cubic Ag(100) on trigonal BaZnO2(10-10) was studied in ML-r²SCAN+rVV10 with HSE06 band edges (remark: this method failed a lab check), where its E_c − E_F at the interface equals 1.8 eV.

hexagonal La(0001) on trigonal Se(10-10) was studied in ML-r²SCAN+rVV10 with HSE06 band edges (remark: this method failed a lab check), where its E_c − E_F at the interface equals 0.9 eV.

Within ML-r²SCAN+rVV10 with HSE06 band edges, hexagonal Zr5Al3C(10-10) on hexagonal Al5C3N(0001) (remark: this method failed a lab check) is found to have an E_c − E_F at the interface of 0.6 eV.

tetragonal W5Si3(110) on hexagonal MgMoN2(10-12) was studied in ML-r²SCAN+rVV10 with HSE06 band edges (remark: this method failed a lab check), where its E_c − E_F at the interface equals 1.1 eV.

orthorhombic TaB(001) on orthorhombic FeSe2(101) was studied in ML-r²SCAN+rVV10 with HSE06 band edges (remark: this method failed a lab check), where its E_c − E_F at the interface equals 1.0 eV.

Within ML-r²SCAN+rVV10 with HSE06 band edges, cubic ScPt3(110) on SiO2(100) (I-42d), fit 2 (remark: this method failed a lab check) is found to have an E_c − E_F at the interface of 3.5 eV.

P63/mmc Ti2AlC(0001) on Pnma YScO3(001) was studied in ML-r²SCAN+rVV10 with HSE06 band edges (remark: this method failed a lab check), where its E_c − E_F at the interface equals 1.7 eV.

Within ML-r²SCAN+rVV10 with HSE06 band edges, cubic Au(111) on trigonal CaMg2As2(0001) (remark: this method failed a lab check) is found to have an E_c − E_F at the interface of 1.3 eV.

trigonal PtTe2(0001) on cubic CaS(100), fit 2 was studied in ML-r²SCAN+rVV10 with HSE06 band edges (remark: this method failed a lab check), where its E_c − E_F at the interface equals 2.2 eV.

Fm-3m Pb(100) on Pnma SrSnO3(001), fit 2 was studied in ML-r²SCAN+rVV10 with HSE06 band edges (remark: this method failed a lab check), where its E_c − E_F at the interface equals 0.3 eV.

Within ML-r²SCAN+rVV10 with HSE06 band edges, cubic ZrRu(111) on orthorhombic ZnCl2(100) (remark: this method failed a lab check) is found to have an E_c − E_F at the interface of 1.4 eV.

P6/mmm MgB2(10-11) on I4/mmm Ba2ZrO4(001) was studied in ML-r²SCAN+rVV10 with HSE06 band edges (remark: this method failed a lab check), where its E_c − E_F at the interface equals 0.7 eV.

cubic LaSn3(110) on monoclinic AlNbO4(001) was studied in ML-r²SCAN+rVV10 with HSE06 band edges (remark: this method failed a lab check), where its E_c − E_F at the interface equals 0.3 eV.

cubic LaSe(100) on monoclinic Ba2TiO4(001) was studied in ML-r²SCAN+rVV10 with HSE06 band edges (remark: this method failed a lab check), where its E_c − E_F at the interface equals 1.2 eV.

Within ML-r²SCAN+rVV10 with HSE06 band edges, Fd-3m ZrMo2(100) on F-43m BeTe(100), fit 2 (remark: this method failed a lab check) is found to have an E_c − E_F at the interface of 1.5 eV.

Within ML-r²SCAN+rVV10 with HSE06 band edges, cubic HoAs(100) on cubic MgIn2S4(100) (remark: this method failed a lab check; 4f levels left out) is found to have an E_c − E_F at the interface of 0.4 eV.